Approximate values: calculated results with some random noise added.

In this work, the binding energy (positive if they attract) (Fermi level at mid-gap) for a Sc-for-Si substitution neighboring a missing Si atom in 4H-carborundum (P63mc) (remark: Sc_Si–v_Si(-1) can rearrange into a lower defect; Sc_Si–v_Si can rearrange into a lower defect; v_Si can rearrange into a lower defect) at the approximate HSE06 hybrid DFT level is about 0.24 eV.
According to approximate r2SCAN meta-GGA, the binding energy (positive if they attract) (S_Ge(0) + v_Ge(-2) → S_Ge–v_Ge(-2)) for a S substitutional neighboring a vacancy in diamond-cubic germanium (Fd-3m) equals about 1.87 eV.
The value we adopt for the approximate r2SCAN meta-GGA binding energy (positive if they attract) (C_N(0) + Ge_Al(+1) → C_N–Ge_Al(+1)) of a C-for-N substitution neighboring a Ge-for-Al substitution in wurtzite aluminium nitride is 0.62 eV.
The approximate r2SCAN meta-GGA data give the binding energy (positive if they attract) (Al_Zr(0) + Al_Zr(0) → Al_Zr–Al_Zr(0)) for Al on Zr's site next to Al on Zr's site in HfZrO4 (Pc, an ordered alloy) (remark: the host may rearrange around Al_Zr–Al_Zr(0)) as 1.05 eV.
Property: binding energy (positive if they attract) (Ga_As(-2) + H_i(+1) → Ga_As–H_i(-1)); system: Ga on the As site neighboring interstitial H in cubic gallium(III) arsenide; approximate r2SCAN meta-GGA value: about 1.36 eV.
In the case of an As-for-Si substitution neighboring Si on the C site in 4H-carborundum (remark: As_Si–Si_C(+1) can rearrange into a lower defect; As_Si–Si_C can rearrange into a lower defect), the binding energy (positive if they attract) (Fermi level at the valence band's top) from approximate HSE06 hybrid DFT is about 0.54 eV.
Next is a N-for-As substitution neighboring a S-for-As substitution in zinc-blende gallium(III) arsenide, where approximate HSE06 hybrid DFT puts the binding energy (positive if they attract) (Fermi level at the valence band's top) at 0.1 eV.
Checked the approximate HSE06 hybrid DFT binding energy (positive if they attract) (La_Zr(-1) + v_O(-2) → La_Zr–v_O(-3)) for La on Zr's site next to a vacancy of O in HfZrO4 (Pc, an ordered alloy) and got 0.7 eV.
Density functional theory with approximate HSE06 hybrid DFT puts the binding energy (positive if they attract) (Fermi level at mid-gap) for Sn on In's site next to a vacancy of Ga in InGaZnO4 (P2/m, an ordered alloy) (remark: the host may rearrange around v_Ga(0); v_Ga can rearrange into a lower defect) at 0.4 eV.
In the case of a N-for-O substitution neighboring interstitial Li in baddeleyite-type hafnium dioxide, the binding energy (positive if they attract) (N_O(+1) + Li_i(+1) → N_O–Li_i(+2)) from approximate HSE06 hybrid DFT is 0.24 eV.
Approximate HSE06 hybrid DFT binding energy (positive if they attract) (Fermi level at mid-gap) for Al on La's site next to Ge on La's site in hexagonal La2O3 (P-3m1): -0.1 eV.
Next is a Mg-for-Si substitution neighboring an O-for-N substitution in β-trisilicon tetranitride (P63/m), where approximate PBE0 puts the binding energy (positive if they attract) (Mg_Si(0) + O_N(+1) → Mg_Si–O_N(+1)) at 1.49 eV.
For an Ag-for-Zn substitution neighboring an Al-for-Zn substitution in cubic zinc(II) sulfide, the binding energy (positive if they attract) (Fermi level at mid-gap) at the approximate HSE06 hybrid DFT level of theory is about 1.01 eV.
The value we adopt for the approximate HSE06 hybrid DFT binding energy (positive if they attract) (v_Si(-2) + O_i(-1) → v_Si–O_i(-3)) of a missing Si atom neighboring interstitial O in β-trisilicon tetranitride (P63/m) (remark: v_Si–O_i can rearrange into a lower defect; v_Si can rearrange into a lower defect) is about 0.83 eV.
Note that the approximate HSE06 hybrid DFT binding energy (positive if they attract) (Fermi level at the valence band's top) for a N-for-S substitution neighboring a Se-for-S substitution in 2H-molybdenum(IV) sulfide is about -0.03 eV.
Turning to Li on Al's site next to interstitial H in wurtzite AlN (P63mc), the approximate r2SCAN meta-GGA binding energy (positive if they attract) (Li_Al(0) + H_i(+1) → Li_Al–H_i(+1)) amounts to about 1.34 eV.
With approximate PBE0, the binding energy (positive if they attract) (Mg_Hf(-2) + F_i(-1) → Mg_Hf–F_i(-3)) for a Mg-for-Hf substitution neighboring interstitial F in monoclinic hafnium dioxide (remark: Mg_Hf–F_i can rearrange into a lower defect; F_i can rearrange into a lower defect) is about 0.06 eV.
